Approximate values from a learned model for known or invented materials:

With ML-DFT (r2SCAN), we obtain for Fe3TiMg8 (P1) a predicted bandgap energy of 0.00 eV.
Calculations on LaTi4Rh2 (Cmmm) with ML-DFT (r2SCAN) yield a predicted bandgap energy of 0.00 eV.